Machine-learning estimates for real and hypothetical materials (not simulated directly)

Crystal, Space group, System, Theory, Remark, Transition level above valence band (+1/0) [eV]
CuP4N7, Pmn21, interstitial N, ML-HSE06, further charges may be stable, 1.08
ordered Mg0.4Cd0.6In2SnN4, #2, H at an interstitial site (H_{i}), ML-r2SCAN with HSE06 band edges, further charges may be stable, 1.01
NbON (niobium oxynitride), #14, Cl-for-O substitution (Cl_{O}), ML-r2SCAN with HSE06 band edges, further charges may be stable, 2.76
CaHf2Ag4As2O10, C2/m, O vacancy, ML-HSE06, further charges may be stable, 1.31
Cu2HgGeS4, I-42m, La on Hg's site, ML-HSE06, further charges may be stable, 1.08
Nb3TeBr7, #156, Te vacancy (V_{Te}), ML-r2SCAN+rVV10 with HSE06 band edges, further charges may be stable, 0.48
Sc2W3O12, Pbcn, Br on O's site, ML-r2SCAN with HSE06 band edges, further charges may be stable, 4.12
LuIn6GaP8, C2, O on P's site, ML-HSE06, further charges may be stable, 1.34